Surrogate-model predictions

[ML-estimated HSE06] zinc-blende GaSb, Hf on the Ga sublattice and an extra Li atom between lattice sites on neighbouring sites (remark: shallow levels aren't counted): transition level for +2/0 relative to the VBM = 0.62 eV
[ML-estimated HSE06] wurtzite AlN, complex of the P-on-N substitution and the Na interstitial at nearest-neighbour separation: binding energy (Fermi level at the valence band's top) = -0.77 eV
[ML-predicted HSE06] polar orthorhombic HfO2, first-neighbour pair formed by Ni at an interstitial site and Se occupying one O site: neutral-state association energy = 0.6 eV
[estimated HSE06] c-Si, Ag_Si-Li_i complex: energy gain upon Ag_Si(-1) + Li_i(+1) → Ag_Si–Li_i(0) = 0.85 eV
[surrogate HSE06] ZrSiO4 (I41/amd), lithium at a silicon site next to lithium in place of one zirconium atom: E_B (neutral) = 2.32 eV
[estimated HSE06] zinc-blende AlAs (F-43m), substitutional I on the As sublattice paired with a missing As atom: fixed-charge binding energy for I_As(+2) + v_As(-1) + e⁻ → I_As–v_As(0) = 1.38 eV
[estimated HSE06] tetragonal GeO2, 1NN complex of one Na atom in place of a host Ge atom with one Y atom in place of a host Ge atom (remark: shallow levels aren't counted): ε(0/-1) above the valence band maximum = 1.04 eV
[ML-predicted HSE06] In2O3 (Ia-3), Mo_int carrying total charge +6, bixbyite: migration barrier = 1.68 eV
[ML-estimated r2SCAN] zinc-blende CdTe, -1 state of C_int: kinetic barrier to long-range diffusion = 0.74 eV
[ML-HSE06] alpha-aluminum oxide, pair made of substitutional Ni on the Al site and a vanadium interstitial: binding energy Eb (EF at the VBM, positive means attraction) = -0.99 eV
[surrogate HSE06] anatase TiO2, Be on Ti's site next to interstitial Cl: neutral complex dissociation energy = 2.64 eV
[ML-r2SCAN] ZnTe (F-43m), diffusing Re interstitials in the +1 charge state, zinc-blende: kinetic barrier to long-range diffusion = 1.1 eV
[ML-estimated HSE06] YOF (R-3m), interstitial Cd diffusion, rhombohedral, charge +2: energy barrier for diffusion (excluding formation) = 1.65 eV
[ML-HSE06] crystalline InGaZnO4, with Ga and Zn ordered in rows, La on In's site next to interstitial Co: complex binding energy, La_In(0) + Co_i(+2) → La_In–Co_i(+2) = 0.15 eV
[estimated HSE06] 3C-SiC, 0 state of Cr_Si–V_Si pair: migration barrier = 6.13 eV
[ML-estimated HSE06] wurtzite GaN, first-neighbour pair formed by Ca substituting for Ga and a single Y atom replacing Ga: charge-conserving binding energy for Ca_Ga(-1) + Y_Ga(0) → Ca_Ga–Y_Ga(-1) = -0.07 eV